InAs0.75P0.25/In0.8125Ga0.1875As0.8125Sb0.1875 on In0.875Al0.125As(001) by ML-HSE06+SOC (remark: this method failed a lab check) → conduction band offset of In₀.₈₁₂₅Ga₀.₁₈₇₅As₀.₈₁₂₅Sb₀.₁₈₇₅ with respect to InAs₀.₇₅P₀.₂₅ -0.06 eV
In₀.₁₂₅Al₀.₆₂₅Ga₀.₂₅N–In₀.₃₁₂₅Al₀.₄₃₇₅Ga₀.₂₅N heterointerface (substrate: GaN(0001)) by ML-HSE06+SOC (remark: this method failed a lab check) → conduction band offset of In₀.₃₁₂₅Al₀.₄₃₇₅Ga₀.₂₅N with respect to In₀.₁₂₅Al₀.₆₂₅Ga₀.₂₅N -0.73 eV
Ge–Mg₀.₈₇₅Cd₀.₁₂₅S heterointerface (substrate: Si₀.₂₅Ge₀.₇₅(001)) by ML-HSE06+SOC (remark: this method failed a lab check) → conduction band offset of Cd₀.₁₂₅Mg₀.₈₇₅S with respect to Ge 0.29 eV
AlAs/Si0.34375Ge0.65625 on GaAs0.1875P0.8125(110) by ML-HSE06+SOC (remark: this method failed a lab check) → conduction band offset of Si₀.₃₄₃₇₅Ge₀.₆₅₆₂₅ with respect to AlAs 0.18 eV
Cd₀.₅Hg₀.₅S–AlAs heterointerface (substrate: InP(110)) by ML-HSE06+SOC (remark: this method failed a lab check) → conduction band offset of AlAs with respect to Hg₀.₅Cd₀.₅S 1.24 eV
InP–AlP₀.₅₆₂₅As₀.₄₃₇₅ heterointerface (substrate: GaAs(001)) by ML-HSE06+SOC (remark: this method failed a lab check) → conduction band offset of AlAs₀.₄₃₇₅P₀.₅₆₂₅ with respect to InP 0.05 eV
In₀.₁₂₅Ga₀.₈₇₅As₀.₈₁₂₅P₀.₁₈₇₅–GaSb₀.₃₇₅P₀.₆₂₅ heterointerface (substrate: In₀.₀₆₂₅Al₀.₉₃₇₅P(001)) by ML-HSE06+SOC (remark: this method failed a lab check) → conduction band offset of GaP₀.₆₂₅Sb₀.₃₇₅ with respect to In₀.₁₂₅Ga₀.₈₇₅As₀.₈₁₂₅P₀.₁₈₇₅ 0.00 eV
Al₀.₅₆₂₅In₀.₄₃₇₅As–In₀.₄₃₇₅Al₀.₅₆₂₅As₀.₂₅Sb₀.₇₅ heterointerface (substrate: InP(001)) by ML-HSE06+SOC (remark: this method failed a lab check) → conduction band offset of In₀.₄₃₇₅Al₀.₅₆₂₅As₀.₂₅Sb₀.₇₅ with respect to In₀.₄₃₇₅Al₀.₅₆₂₅As 0.30 eV
InP₀.₄₃₇₅As₀.₅₆₂₅–Al₀.₁₈₇₅Ga₀.₈₁₂₅As₀.₅Sb₀.₅ heterointerface (substrate: InP(001)) by ML-HSE06+SOC (remark: this method failed a lab check) → conduction band offset of Al₀.₁₈₇₅Ga₀.₈₁₂₅As₀.₅Sb₀.₅ with respect to InAs₀.₅₆₂₅P₀.₄₃₇₅ 0.60 eV
Si0.96875Ge0.03125/Si0.15625Ge0.84375 on Si0.40625Ge0.59375(001) by ML-HSE06+SOC (remark: this method failed a lab check) → conduction band offset of Si₀.₁₅₆₂₅Ge₀.₈₄₃₇₅ with respect to Si₀.₉₆₈₇₅Ge₀.₀₃₁₂₅ 0.66 eV
AlP₀.₃₇₅As₀.₆₂₅–Al₀.₇₅In₀.₂₅P heterointerface (substrate: Al₀.₅Ga₀.₅P(001)) by ML-HSE06+SOC (remark: this method failed a lab check) → conduction band offset of In₀.₂₅Al₀.₇₅P with respect to AlAs₀.₆₂₅P₀.₃₇₅ 0.04 eV
Al₀.₉₃₇₅In₀.₀₆₂₅As–AlSb₀.₁₈₇₅As₀.₈₁₂₅ heterointerface (substrate: GaP(001)) by ML-HSE06+SOC (remark: this method failed a lab check) → conduction band offset of AlAs₀.₈₁₂₅Sb₀.₁₈₇₅ with respect to In₀.₀₆₂₅Al₀.₉₃₇₅As -0.13 eV
GaSb₀.₁₈₇₅As₀.₈₁₂₅–ZnTe₀.₇₅Se₀.₂₅ heterointerface (substrate: GaSb(001)) by ML-HSE06+SOC (remark: this method failed a lab check) → conduction band offset of ZnSe₀.₂₅Te₀.₇₅ with respect to GaAs₀.₈₁₂₅Sb₀.₁₈₇₅ 0.97 eV
In₀.₄₃₇₅Ga₀.₅₆₂₅As₀.₁₈₇₅Sb₀.₈₁₂₅–Al₀.₇₅In₀.₂₅Sb heterointerface (substrate: In₀.₂₅Al₀.₇₅Sb(001)) by ML-HSE06+SOC (remark: this method failed a lab check) → conduction band offset of In₀.₂₅Al₀.₇₅Sb with respect to In₀.₄₃₇₅Ga₀.₅₆₂₅As₀.₁₈₇₅Sb₀.₈₁₂₅ 1.01 eV
In₀.₇₅Al₀.₂₅As₀.₈₇₅Sb₀.₁₂₅–Al₀.₆₂₅Ga₀.₃₇₅As₀.₄₃₇₅Sb₀.₅₆₂₅ heterointerface (substrate: InP(001)) by ML-HSE06+SOC (remark: this method failed a lab check) → conduction band offset of Al₀.₆₂₅Ga₀.₃₇₅As₀.₄₃₇₅Sb₀.₅₆₂₅ with respect to In₀.₇₅Al₀.₂₅As₀.₈₇₅Sb₀.₁₂₅ 0.90 eV
Ga₀.₅In₀.₅P–In₀.₁₂₅Ga₀.₈₇₅As₀.₅P₀.₅ heterointerface (substrate: ZnSe(001)) by ML-HSE06+SOC (remark: this method failed a lab check) → conduction band offset of In₀.₁₂₅Ga₀.₈₇₅As₀.₅P₀.₅ with respect to In₀.₅Ga₀.₅P -0.01 eV
GaSb₀.₃₁₂₅As₀.₆₈₇₅–In₀.₃₇₅Al₀.₆₂₅As₀.₈₇₅Sb₀.₁₂₅ heterointerface (substrate: GaAs(001)) by ML-HSE06+SOC (remark: this method failed a lab check) → conduction band offset of In₀.₃₇₅Al₀.₆₂₅As₀.₈₇₅Sb₀.₁₂₅ with respect to GaAs₀.₆₈₇₅Sb₀.₃₁₂₅ 0.09 eV
Ga₀.₆₈₇₅In₀.₃₁₂₅P–Ge heterointerface (substrate: Si₀.₈₇₅Ge₀.₁₂₅(001)) by ML-HSE06+SOC (remark: this method failed a lab check) → conduction band offset of Ge with respect to In₀.₃₁₂₅Ga₀.₆₈₇₅P -0.10 eV
Si₀.₆₈₇₅Ge₀.₂₁₈₇₅Sn₀.₀₉₃₇₅–Ge₀.₅₃₁₂₅Si₀.₄₆₈₇₅ heterointerface (substrate: In₀.₂₅Al₀.₇₅As(001)) by ML-HSE06+SOC (remark: this method failed a lab check) → conduction band offset of Si₀.₄₆₈₇₅Ge₀.₅₃₁₂₅ with respect to Si₀.₆₈₇₅Ge₀.₂₁₈₇₅Sn₀.₀₉₃₇₅ 0.06 eV
InAs–GaAs₀.₃₇₅P₀.₃₁₂₅Sb₀.₃₁₂₅ heterointerface (substrate: In₀.₂₅Al₀.₇₅As(001)) by ML-HSE06+SOC (remark: this method failed a lab check) → conduction band offset of GaAs₀.₃₇₅P₀.₃₁₂₅Sb₀.₃₁₂₅ with respect to InAs 0.74 eV
In0.375Al0.625As0.6875P0.3125/In0.0625Al0.9375As0.75P0.25 on GaAs0.75Sb0.25(001) by ML-HSE06+SOC (remark: this method failed a lab check) → conduction band offset of In₀.₀₆₂₅Al₀.₉₃₇₅As₀.₇₅P₀.₂₅ with respect to In₀.₃₇₅Al₀.₆₂₅As₀.₆₈₇₅P₀.₃₁₂₅ -0.26 eV
In₀.₄₃₇₅Ga₀.₅₆₂₅As₀.₉₃₇₅Sb₀.₀₆₂₅–In₀.₆₈₇₅Ga₀.₃₁₂₅As₀.₅P₀.₅ heterointerface (substrate: GaAs(001)) by ML-HSE06+SOC (remark: this method failed a lab check) → conduction band offset of In₀.₆₈₇₅Ga₀.₃₁₂₅As₀.₅P₀.₅ with respect to In₀.₄₃₇₅Ga₀.₅₆₂₅As₀.₉₃₇₅Sb₀.₀₆₂₅ 0.10 eV
Ga₀.₁₈₇₅In₀.₈₁₂₅As–Cd₀.₂₅Mg₀.₇₅S₀.₃₁₂₅Se₀.₆₈₇₅ heterointerface (substrate: In₀.₆₂₅Al₀.₃₇₅As(001)) by ML-HSE06+SOC (remark: this method failed a lab check) → conduction band offset of Cd₀.₂₅Mg₀.₇₅S₀.₃₁₂₅Se₀.₆₈₇₅ with respect to In₀.₈₁₂₅Ga₀.₁₈₇₅As 0.92 eV
In₀.₂₅Al₀.₃₁₂₅Ga₀.₄₃₇₅N–In₀.₂₅Al₀.₄₃₇₅Ga₀.₃₁₂₅N heterointerface (substrate: Al₀.₅Ga₀.₅N(10−10)) by ML-HSE06+SOC (remark: this method failed a lab check) → conduction band offset of In₀.₂₅Al₀.₄₃₇₅Ga₀.₃₁₂₅N with respect to In₀.₂₅Al₀.₃₁₂₅Ga₀.₄₃₇₅N 0.09 eV
GaAs–Al₀.₀₆₂₅Ga₀.₉₃₇₅As₀.₇₅Sb₀.₂₅ heterointerface (substrate: GaAs(001)) by ML-HSE06+SOC (remark: this method failed a lab check) → conduction band offset of Al₀.₀₆₂₅Ga₀.₉₃₇₅As₀.₇₅Sb₀.₂₅ with respect to GaAs 0.08 eV
ZnTe₀.₀₆₂₅S₀.₉₃₇₅–Ga₀.₉₃₇₅Al₀.₀₆₂₅As heterointerface (substrate: GaP(110)) by ML-HSE06+SOC (remark: this method failed a lab check) → conduction band offset of Al₀.₀₆₂₅Ga₀.₉₃₇₅As with respect to ZnS₀.₉₃₇₅Te₀.₀₆₂₅ -0.13 eV
In₀.₅₆₂₅Al₀.₁₂₅Ga₀.₃₁₂₅As–InP₀.₈₁₂₅As₀.₁₈₇₅ heterointerface (substrate: AlP₀.₃₁₂₅Sb₀.₆₈₇₅(110)) by ML-HSE06+SOC (remark: this method failed a lab check) → conduction band offset of InAs₀.₁₈₇₅P₀.₈₁₂₅ with respect to In₀.₅₆₂₅Al₀.₁₂₅Ga₀.₃₁₂₅As 0.15 eV
Sn₀.₁₂₅Ge₀.₈₇₅–Si₀.₆₅₆₂₅Ge₀.₂₅Sn₀.₀₉₃₇₅ heterointerface (substrate: In₀.₂₅Al₀.₇₅As(001)) by ML-HSE06+SOC (remark: this method failed a lab check) → conduction band offset of Si₀.₆₅₆₂₅Ge₀.₂₅Sn₀.₀₉₃₇₅ with respect to Ge₀.₈₇₅Sn₀.₁₂₅ -0.13 eV
Al₀.₀₆₂₅Ga₀.₉₃₇₅As₀.₅Sb₀.₅–AlSb heterointerface (substrate: InAs(001)) by ML-HSE06+SOC (remark: this method failed a lab check) → conduction band offset of AlSb with respect to Al₀.₀₆₂₅Ga₀.₉₃₇₅As₀.₅Sb₀.₅ 0.79 eV
Al0.8125Ga0.1875Sb/Si0.5Ge0.5 on GaAs0.5P0.5(110) by ML-HSE06+SOC (remark: this method failed a lab check) → conduction band offset of Si₀.₅Ge₀.₅ with respect to Al₀.₈₁₂₅Ga₀.₁₈₇₅Sb 0.43 eV
GaN–Al₀.₈₇₅In₀.₁₂₅N heterointerface (substrate: In₀.₀₆₂₅Al₀.₉₃₇₅N(0001)) by ML-HSE06+SOC (remark: this method failed a lab check) → conduction band offset of In₀.₁₂₅Al₀.₈₇₅N with respect to GaN 0.60 eV
Ga₀.₃₁₂₅Al₀.₆₈₇₅Sb–GaP₀.₁₂₅As₀.₈₇₅ heterointerface (substrate: In₀.₃₇₅Al₀.₆₂₅As(001)) by ML-HSE06+SOC (remark: this method failed a lab check) → conduction band offset of GaAs₀.₈₇₅P₀.₁₂₅ with respect to Al₀.₆₈₇₅Ga₀.₃₁₂₅Sb -0.44 eV